Estimated by a model fitted to DFT

We ran ML-estimated r2SCAN+rVV10 on Ta(110) deposited on Mo-ended Mo2B(001) (remark: this method has passed no lab check, and failed one on pairs that react) and found that its work of separation (WoS) is 5.55 J/m².
We ran ML-estimated r2SCAN+rVV10 on P4/nmm BiOCl(001) covered by Pm-3m NdHg(110) (remark: this method failed a lab check: work of separation) and found that its work of interfacial separation is 0.81 J/m².
We ran ML-estimated r2SCAN+rVV10 on P4/mbm Ta3B2(100) covered by I4/mmm NbPd3(101) and found that its work of interfacial separation is 5.45 J/m².
We ran ML-estimated r2SCAN+rVV10 on I4/mmm TiAl3(112) covered by Pm-3m CoAl(110) and found that its work of interfacial separation is 3.5 J/m².
We ran ML-estimated r2SCAN+rVV10 on Fm-3m Au(111) covered by I4/mmm VNi3(001) and found that its work of interfacial separation is 3.74 J/m².
We ran ML-estimated r2SCAN+rVV10 on Fm-3m BaO(100) covered by Fd-3m SrPd2(111) (remark: this method failed a lab check: work of separation) and found that its work of interfacial separation is 0.83 J/m².
We ran ML-estimated r2SCAN+rVV10 on P6/mmm SrPd5(10-10) on Cmcm ZrTe5(010) and found that its work of interfacial separation is 1.46 J/m².
When C2/m Ni3Sn4(100) covered by Cmcm TaB(010) is calculated with ML-estimated r2SCAN+rVV10, the work of interfacial separation is 4.5 J/m².
When F-43m CdSe(110) covered by P63/mmc Os(0001) is calculated with ML-estimated r2SCAN+rVV10 (remark: this method failed a lab check: work of separation), the work of interfacial separation is 1.89 J/m².
When I4/mmm La2O2Te(102) covered by Cmcm YSi(010) is calculated with ML-estimated r2SCAN+rVV10 (remark: this method failed a lab check: work of separation), the work of interfacial separation is 1.2 J/m².
When Pb(001) deposited on LaOBr(001) is calculated with ML-estimated r2SCAN+rVV10 (remark: this method failed a lab check: a work of adhesion's change between two substrates), the work of separation (WoS) is 0.28 J/m².
We ran ML-estimated r2SCAN+rVV10 on Fm-3m MgSe(100) covered by Pna21 CdP2(100) and found that its work of interfacial separation is 0.46 J/m².
When Pm-3m Ti3AlN(110) covered by I4/mmm Pt2Si(100) is calculated with ML-estimated r2SCAN+rVV10, the work of interfacial separation is 4.71 J/m².
When P-6m2 TaN(11-20) on Cmce Ga(100) is calculated with ML-estimated r2SCAN+rVV10, the work of interfacial separation is 2.71 J/m².
We ran ML-estimated r2SCAN+rVV10 on Fdd2 Sr3P4(110) covered by P4/nmm LaSF(101) and found that its work of interfacial separation is 0.99 J/m².
We ran ML-estimated r2SCAN+rVV10 on P63/mmc Be(10-11) covered by Pnma Cr3C(001) and found that its work of interfacial separation is 5.01 J/m².
We ran ML-estimated r2SCAN+rVV10 on P63/mmc Co(10-10) covered by Fm-3m LaTe(100) and found that its work of interfacial separation is 2.21 J/m².
When F-43m BAs(110) on I41/amd ZrSiO4(110) is calculated with ML-estimated r2SCAN+rVV10, the work of interfacial separation is 0.47 J/m².
We ran ML-estimated r2SCAN+rVV10 on P-62m Pt2Ge(10-10) covered by Fm-3m Co(111) and found that its work of interfacial separation is 3.72 J/m².
When P63/mmc MoSe2(0001) covered by I4/mcm Pt3Ge(101) is calculated with ML-estimated r2SCAN+rVV10 (remark: this method failed a lab check: work of separation), the work of interfacial separation is 1.1 J/m².
We ran ML-estimated r2SCAN+rVV10 on Aea2 Si2CN4(100) covered by Pm-3m ThRh3(110) (remark: this method failed a lab check: work of separation) and found that its work of interfacial separation is 2.12 J/m².
When R-3m B6P(01-12) covered by Pm-3m TbHg(111) is calculated with ML-estimated r2SCAN+rVV10 (remark: this method failed a lab check: work of separation), the work of interfacial separation is 3.02 J/m².
We ran ML-estimated r2SCAN+rVV10 on Fd-3m Bi2Ir2O7(110) covered by Pm-3m TiRe(110) and found that its work of interfacial separation is 4.4 J/m².
When F-43m CuCl(110) covered by F-43m CdSe(110) is calculated with ML-estimated r2SCAN+rVV10, the work of interfacial separation is 0.33 J/m².